Estimated by a model fitted to DFT

cubic Mo₃Si(110)/hexagonal Nb₃Se₄(101̄0) interface
functional: ML-r2SCAN+rVV10
work of interfacial separation: 2.78 J/m^2

Ag(111)/Mo₂N(101) (anti-anatase structure) interface
functional: ML-r2SCAN+rVV10
remark: this method has passed no lab check, and failed one on pairs that react
work of separation (WoS): 2.09 J/m^2

hexagonal ScB₂(101̄1)/cubic Ge(111) interface
functional: ML-r2SCAN+rVV10
remark: this method failed a lab check: work of separation
work of interfacial separation: 2.17 J/m^2

tetragonal FePt(001)/tetragonal NbGa₃(001) interface
functional: ML-r2SCAN+rVV10
work of interfacial separation: 5.11 J/m^2

Pm-3m CuAu3(110) on P4mm PbTiO3(100)
functional: ML-r2SCAN+rVV10
remark: this method failed a lab check: work of separation
work of interfacial separation: 1.11 J/m^2

orthorhombic Ag₃Sn(021)/trigonal AgScSe₂(101̄2) interface
functional: ML-r2SCAN+rVV10
remark: this method failed a lab check: work of separation
work of interfacial separation: 0.89 J/m^2

hexagonal RhTe(101̄0)/monoclinic SrNb₂O₆(010) interface
functional: ML-r2SCAN+rVV10
remark: this method failed a lab check: work of separation
work of interfacial separation: 0.38 J/m^2

rhombohedral BaTiF₆(112̄0)/orthorhombic KAuO₂(001) interface
functional: ML-r2SCAN+rVV10
work of interfacial separation: 0.31 J/m^2

trigonal Ta₂C(0001)/cubic Co(110) interface
functional: ML-r2SCAN+rVV10
work of interfacial separation: 4.73 J/m^2

cubic TiPtGe(100)/cubic GeTe(100) interface
functional: ML-r2SCAN+rVV10
work of interfacial separation: 1.89 J/m^2

hexagonal YCu₅(101̄0)/rhombohedral CdCN₂(112̄0) interface
functional: ML-r2SCAN+rVV10
remark: this method failed a lab check: work of separation
work of interfacial separation: 1.83 J/m^2

P63/mmc AuSn(0001) on Pnma Cr3C(010)
functional: ML-r2SCAN+rVV10
work of interfacial separation: 3.58 J/m^2

cubic HfRu(110)/tetragonal Mo₂N(101) interface
functional: ML-r2SCAN+rVV10
work of interfacial separation: 4.75 J/m^2

cubic Ti₃AlN(100)/cubic Na(100) interface
functional: ML-r2SCAN+rVV10
work of interfacial separation: 0.9 J/m^2

orthorhombic ZrPtGe(001)/trigonal Ag₂BaS₂(101̄1) interface
functional: ML-r2SCAN+rVV10
remark: this method failed a lab check: work of separation
work of interfacial separation: 1.31 J/m^2

cubic TbHg(110)/hexagonal MnSb(101̄0) interface
functional: ML-r2SCAN+rVV10
work of interfacial separation: 2.01 J/m^2

cubic LuPd(110)/orthorhombic Sc₂Se₃(001) interface
functional: ML-r2SCAN+rVV10
remark: this method failed a lab check: work of separation
work of interfacial separation: 1.31 J/m^2

P6/mmm LaGa2(10-12) on Pm-3m Sr3BiN(110)
functional: ML-r2SCAN+rVV10
remark: this method failed a lab check: work of separation
work of interfacial separation: 1.32 J/m^2

hexagonal MoC(112̄0)/orthorhombic Ag₃Sn(021) interface
functional: ML-r2SCAN+rVV10
work of interfacial separation: 2.33 J/m^2

Pm-3m Ni3Ge(111) on P-6m2 WC(10-10)
functional: ML-r2SCAN+rVV10
work of interfacial separation: 3.76 J/m^2

Pm-3m YPt3(110) on F-43m AlAs(110)
functional: ML-r2SCAN+rVV10
remark: this method failed a lab check: work of separation
work of interfacial separation: 3.08 J/m^2

tetragonal ZrAl₃(101)/rhombohedral KErS₂(101̄4) interface
functional: ML-r2SCAN+rVV10
remark: this method failed a lab check: work of separation
work of interfacial separation: 1.02 J/m^2

orthorhombic Pd₂B(101)/tetragonal NbAs(001) interface
functional: ML-r2SCAN+rVV10
work of interfacial separation: 3.85 J/m^2

cubic Au(100)/cubic Co(100) interface
functional: ML-r2SCAN+rVV10
work of interfacial separation: 3.35 J/m^2